Estimated by a model fitted to DFT

Calculations on Hf on Al's site next to interstitial K in alpha-Al2O3 (space group R-3c) with estimated HSE06 yield an E_b (Hf_Al× + K_i• ⇌ (Hf_Al-K_i)•, > 0 is attractive) of 0.39 eV.